ML-r²SCAN gives Ba1 P2 Si1 [I-42d, tetragonal] a heat of formation of -0.84 eV per atom. ML-r²SCAN predicts that the Fe-Rh-Al compound FeRh2Al8 [Imm2, orthorhombic] has an ωp of 2.89 eV.